Machine-learning estimates, not calculations

At the ML-r2SCAN level, Zr(i) in charge state +2 in WSe2 (bulk 2H) shows a hopping barrier for long-range diffusion of 1.73 eV.

At the ML-estimated r2SCAN level, Be on C moving with a neighbouring V_C carrying total charge -1 in C (space group Fd-3m) (diamond-cubic) shows a migration energy of 6.09 eV.

According to ML-predicted HSE06, beryllium at a silicon site paired with a hydrogen atom at an interstitial site in beta-SiC has a binding energy (positive if they attract) (Be_Si(-2) + H_i(+1) → Be_Si–H_i(-1)) of 2.84 eV.

According to ML-HSE06, the C_O-O_i complex in sapphire (Al2O3) has a complex binding energy, C_O(-2) + O_i(-2) → C_O–O_i(-4) of -0.45 eV.

According to estimated HSE06, a complex of copper substituting for germanium and a H_i interstitial in rutile GeO2 has a complex binding energy, Cu_Ge(-3) + H_i(+1) → Cu_Ge–H_i(-2) of 1.96 eV.

According to ML-r2SCAN, Si atom at an interstitial site, q = +2 in rutile SnO2 has a migration barrier of 1.34 eV.

At the ML-HSE06 level, one Ti atom in place of a host Ga atom paired with the Si-on-Ga substitution at nearest-neighbour distance in wurtzite GaN (space group P63mc) shows an energy gain upon Si_Ga(+1) + Ti_Ga(+1) → Si_Ga–Ti_Ga(+2) of -0.43 eV.

At the ML-predicted r2SCAN level, interstitial Ta [+5] in La2O3 (hexagonal) shows an activation energy for migration of 1.78 eV.

According to ML-r2SCAN, B substituting Ga and migrating via a Ga vacancy [-1] in GaSb (zinc-blende) has a migration enthalpy of 2.01 eV.

According to surrogate HSE06, P on the Ge site paired with a Be_i interstitial in diamond-cubic Ge (space group Fd-3m) has a binding energy with pair and constituents neutral of 0.46 eV.

According to surrogate HSE06, the Ge_Be-Li_Be pair in wurtzite BeO (remark: shallow levels aren't counted) has a E(+1/-1) − E_VBM of 5.69 eV.

According to surrogate HSE06, one K atom in place of a host Ga atom with Sn on the Ga sublattice as its nearest neighbour in crystalline InGaZnO4, with Ga and Zn ordered in rows has a binding energy in the neutral charge state of 2.4 eV.

At the ML-estimated HSE06 level, a single Cu interstitial adjacent to a single F interstitial in α-quartz SiO2 shows a Fermi-level-dependent binding energy at the valence band's top of -0.33 eV.

According to surrogate HSE06, Sc on Ga's site next to interstitial Na in zinc-blende GaAs has a neutral-state association energy of 0.1 eV.

According to surrogate r2SCAN, interstitial aluminum diffusion in ZnSe (space group F-43m) (zinc-blende, charge 0) has a migration barrier of 1.01 eV.

At the ML-estimated HSE06 level, a Cr interstitial beside Al substituting for Zr in m-ZrO2 shows a binding energy (Fermi level at the conduction band's bottom) of 0.36 eV.